These calculated values have been blurred a little, so none is exact

| Compound | Space group | Case | Functional | Remark | Result |
|---|---|---|---|---|---|
| wurtzite GaN | P63mc | vacant N site adjacent to the V_Ga defect | approximate HSE06 | - | location of ε(-1/-2) above the valence band edge 2.41 eV |
| zircon, ZrSiO4 | - | nearest-neighbor pair of substitutional N on the O sublattice and La substituting for Zr | approximate HSE06 | La_Zr–N_O(+5) may not be converged; La_Zr–N_O(+4) may not be converged; the host may rearrange around La_Zr–N_O(+4); the host may rearrange around La_Zr–N_O(+5) | (+5/+4) level measured from the valence band maximum 0.44 eV |
| α-Al2O3 | - | Hf_Al-Zr_Al pair | approximate HSE06 | - | ε(+1/0) − E_V 5.57 eV |